formula & space group & system & functional & result \\
\hline
triclinic LaYMnGeO$_{6}$ & #2 & T/K = 300 & ML-r2SCAN+U & lattice thermal conductivity without isotope scattering 4.0 W/m-K \\
orthorhombic BaSn$_{3}$O$_{6}$ & #63 & - & ML-r2SCAN & shear modulus 32.3 GPa \\